Y₂Fe₉Co₈ in #12 by ML-r2SCAN meta-GGA → longitudinal sound velocity 5.63 km/s
Cs₆Rb₃AsSe₁₀ in #105 by ML-r2SCAN+rVV10 → elastic tensor component C44 6.7 GPa
Hf₄SnC₂Te in #187 by ML-r2SCAN meta-GGA → estimated energy gap including spin-orbit interaction 0.00 eV
B-ended ditungsten boride (001) (CuAl2 type)/CuZn(110) interface by ML-r2SCAN+rVV10 (remark: this method failed a lab check) → interfacial work of adhesion (bounded above by 2γ of the metal) 3.16 J/m²